LaAl₀.₅Lu₀.₅O₃/KNbO₃ heterostructure, (001) orientation, at the in-plane lattice constant of SrGeO₃ by an ML model of a dielectric-dependent hybrid + SOC (remark: this method failed a lab check) -> conduction band offset ΔE_c (positive if lower in LaAl₀.₅Lu₀.₅O₃) -3.81 eV